Surrogate-model predictions

{"compound": "monoclinic hafnium oxide", "system": "Be replacing Hf neighboring a native Hf interstitial (Be_Hf–Hf_i)", "method": "ML-predicted HSE06", "binding energy (positive if they attract) (Be_Hf(-2) + Hf_i(+3) → Be_Hf–Hf_i(+1)) [eV]": 3.37}
{"compound": "wurtzite aluminum nitride", "system": "In replacing Al neighboring Mn replacing Al (In_Al–Mn_Al)", "method": "estimated HSE06", "binding energy (positive if they attract) (In_Al(0) + Mn_Al(+2) → In_Al–Mn_Al(+2)) [eV]": 0.02}
{"compound": "α-gallium nitride", "system": "Si replacing Ga neighboring Fe in an interstitial position (Si_Ga–Fe_i)", "method": "ML-estimated HSE06", "binding energy (positive if they attract) (Si_Ga(+1) + Fe_i(0) → Si_Ga–Fe_i(+1)) [eV]": 0.06}
{"compound": "3C-silicon carbide", "system": "vacancy-assisted diffusion of substitutional Mo on C sites, q = -2", "method": "ML-predicted HSE06", "migration barrier [eV]": 4.77}